Estimates, from a fitted model

Datasheet — Fe2.845Zn0.08Ca0.081Mn0.069Sc1.9Si3O12
ML-estimated elastic constant C11 ........ 240 gigapascals